crystal & symmetry & case & method & surface energy γ [J/m2] \\
\hline
Ba2SnSe2S2 & Ama2 & (110) surface & ML-r²SCAN+rVV10 & 0.48 \\